- Cd2Te3O8 (C2/c), P on O's site, in the growth that favours it most: ML-r2SCAN with HSE06 band edges (remark: further charges may be stable) ΔHf (EF = E_VBM + Eg/2) 6.13 eV